However they are worded, all statements below give machine-learned estimates of the named method's results, not calculations or measurements. Some random noise has been added.

For a system consisting of Mn on W's site next to Sb on W's site in 2H-WSe2 (P63/mmc), the ML-predicted DFT-HSE06 binding energy (positive if they attract) (between neutral defects) is about 0.4 eV.
Question: For substitutional Ga at the buried interface of Gd5Si3-covered Si(111) (remark: an idealized interface), what is the energy of segregation (dopant at the optimal interface site minus dopant in the semiconductor) in ML-predicted DFT-r2SCAN? Answer: -0.9 eV.
Note that the ML-predicted DFT-r2SCAN interfacial segregation energy for an extra Cr atom between lattice sites at the boundary between SiGe(100) and a film of ScGa2 (remark: an idealized interface) is about -1.3 eV.
Modelling Rh2Sn on Si(111) with a single Pd interstitial at the interface (remark: an idealized interface) with ML-predicted DFT-r2SCAN, one finds that the segregation energy (negative when the best interface site is more stable than a site inside the semiconductor) is -1.7 eV.
Property: impurity-modified work of separation; system: the Cu(111)/tugarinovite-structured MoO2(010) stack with 8.7e14 atoms/cm² of C between the layers (remark: not checked against measurements); ML-predicted DFT-r2SCAN value: about 0.1 J/m2.
Here the E_bind for neutral defects (energy cost of separating the pair) for the oxygen–manganese complex (O(Si)–Mn(Ge)) in zinc-blende Si0.5Ge0.5 (F-43m, an ordered alloy) is given by ML-predicted DFT-HSE06 as about 1.87 eV.
We consider the Sn/Si(100) heterointerface hosting an extra Hf atom between lattice sites (remark: an idealized interface), for which the ML-predicted DFT-r2SCAN interfacial segregation energy (energy at the preferred interface site, taking the semiconductor interior as zero) is -1.9 eV.
For In(101) in contact with sinoite-structured Si2N2O(010) across an interface containing 5.8e14 C atoms per square centimetre (remark: this method failed its lab check), the ML-predicted r²SCAN+rVV10 work of separation is 0.4 J/m2.
We report the ML-predicted DFT-HSE06 pair binding energy (neutral charge states, negative if unbound) for C substituting for Se and one Cr atom adsorbed on the sheet side by side in ML MoSe2 as 1.35 eV.
The short answer is that the ML-predicted DFT-r2SCAN minimum segregation energy (interface minus semiconductor interior, at the most favourable site) for N occupying one Si site at the interface between Y3Au2 and Si(100) (remark: an idealized interface) is -3.80 eV.
At the ML-predicted DFT-r2SCAN level, the segregation energy per dopant atom for N occupying one Si site at the buried interface of amorphous Nb2O5-covered Si(100) (remark: an idealized interface; a learned potential made the glass) is -2.7 eV.
